About these data: all values are estimated by a machine-learned model of the named method and are neither calculated nor measured. Some random noise has been added.

ML-estimated r2SCAN | Ge substituting for Si at the interface between CoSi2 and Si(111) (remark: an idealized interface) | interfacial segregation energy (energy at the preferred interface site, taking the semiconductor interior as zero) | 0.3 eV
For reference, the ML-estimated r2SCAN segregation energy (dopant energy at the best interface site minus that inside the semiconductor) for a substitutional N atom where NbC (rock salt) meets Si(001) (remark: an idealized interface) is -2.4 eV.
ML-estimated HSE06 predicts the binding energy for Ni at an interstitial site with Sn occupying one Ge site as its nearest neighbour in germanium (remark: all defects neutral) to be 0.49 eV.
With the ML-estimated r2SCAN functional, the interfacial dopant segregation energy for the C interstitial at the interface between Sc3Si5 and Si(001) (remark: an idealized interface) works out to -2.37 eV.
